Fluorine at the oxygen position (FO) in NaPbB$_{5}$O$_{9}$ (P2$_{1}$/c, no. 14) was studied in ML-HSE06 (remark: further charges may be stable), where its (1+/0) donor level above the valence band equals 4.48 eV.
Fluorine at the sulfur position (FS) in Sb$_{2}$S$_{3}$ (P2$_{1}$/c, no. 14) was studied in ML-r2SCAN+rVV10 with HSE06 band edges (remark: further charges may be stable), where its (1+/0) donor level above the valence band equals 1.47 eV.